These calculated values have been blurred a little, so none is exact

When a nearest-neighbor pair of an In vacancy and substitutional P on the In sublattice in cubic InP [F-43m] is calculated with approximate HSE06 (remark: P_In–v_In can rearrange into a lower defect; v_In can rearrange into a lower defect), the association energy for P_In(+2) + v_In(-3) → P_In–v_In(-1) is 2.09 eV.